Estimates for ideal, clean interfaces

Task: estimate the ML-r2SCAN+rVV10 result for TiSe(101̄0)/Pd₇Se₄(010).
Answer: work of separation 1.63 J/m²

Task: estimate the ML-r2SCAN+rVV10 result for Hf₂Si(211)/NiAs(101̄1).
Answer: work of separation 3.57 J/m²

Task: estimate the ML-r2SCAN+rVV10 result for body-centered cubic W(110)/YGe(010).
Answer: work of separation 3.57 J/m²

Task: estimate the ML-r2SCAN+rVV10 result for K(100)/t-ZrO₂(001) (remark: this method failed a lab check: work of separation).
Answer: work of separation 0.63 J/m²

Q: What does ML-r2SCAN+rVV10 give for Au(110)/BiS₂(101̄) (remark: this method failed a lab check: work of separation)?
A: The work of separation is 1.19 J/m².

Task: estimate the ML-r2SCAN+rVV10 result for Ti₂O(101̄0)/hexagonal MoTe₂(0001) (remark: this method failed a lab check: work of separation).
Answer: work of separation 1.8 J/m²

Q: What does ML-r2SCAN+rVV10 give for Ar(110)/InN(112̄0)?
A: The work of separation is 0.15 J/m².

Task: estimate the ML-r2SCAN+rVV10 result for Pnma NiSi(001) on Pm-3m YbHg(100).
Answer: work of separation 2.74 J/m²

Q: What does ML-r2SCAN+rVV10 give for P63/mmc Sm(0001) on P63mc Ru7B3(10-10)?
A: The work of separation is 4.33 J/m².

Q: What does ML-r2SCAN+rVV10 give for ZrH₂(112)/La₂O₂Se(011̄1) (remark: this method failed a lab check: work of separation)?
A: The work of separation is 1.28 J/m².

Task: estimate the ML-r2SCAN+rVV10 result for WB(001)/LuIr₂(110).
Answer: work of separation 4.42 J/m²

Q: What does ML-r2SCAN+rVV10 give for Pm-3m Ti3AlN(110) on F-43m AgI(110) (remark: this method failed a lab check: work of separation)?
A: The work of separation is 1.88 J/m².

Task: estimate the ML-r2SCAN+rVV10 result for LaLuO₃(001)/Ag₃PO₄(110).
Answer: work of separation 1.52 J/m²

Q: What does ML-r2SCAN+rVV10 give for RuO₂(101)/Al₄CO₄(110) (remark: this method failed a lab check: work of separation)?
A: The work of separation is 1.17 J/m².

Q: What does ML-r2SCAN+rVV10 give for P-3m1 SrMg2Sb2(10-11) on P41212 TeO2(101)?
A: The work of separation is 0.91 J/m².

Task: estimate the ML-r2SCAN+rVV10 result for PtGe₂(110)/BiInO₃(100) (remark: this method failed a lab check: work of separation).
Answer: work of separation 1.21 J/m²

Q: What does ML-r2SCAN+rVV10 give for MgS(100)/YTaO₄(001)?
A: The work of separation is 1.54 J/m².

Q: What does ML-r2SCAN+rVV10 give for Mo(110) bonded to CaSnO₃(001) (orthorhombic perovskite structure) (remark: this method failed a lab check: a work of adhesion's change between two substrates)?
A: The work of separation is 3.47 J/m².

Task: estimate the ML-r2SCAN+rVV10 result for Mo₅Si₃(101)/Nb₄AlC₃(0001).
Answer: work of separation 4.51 J/m²

Q: What does ML-r2SCAN+rVV10 give for MoSi₂(001)/Bi₃Se₄(0001)?
A: The work of separation is 1.51 J/m².

Task: estimate the ML-r2SCAN+rVV10 result for Pd₃Te₂(010)/NaInS₂(101̄4) (remark: this method failed a lab check: work of separation).
Answer: work of separation 0.96 J/m²

Task: estimate the ML-r2SCAN+rVV10 result for Mo(100)/PdS(101) (remark: this method failed a lab check: work of separation).
Answer: work of separation 3.93 J/m²

Q: What does ML-r2SCAN+rVV10 give for tetragonal BaTiO₃(100)/Sb₂Se₃(101)?
A: The work of separation is 0.5 J/m².

Task: estimate the ML-r2SCAN+rVV10 result for Pm-3m HoHg(100) on Pnnm InS(100) (remark: this method failed a lab check: work of separation).
Answer: work of separation 2.61 J/m²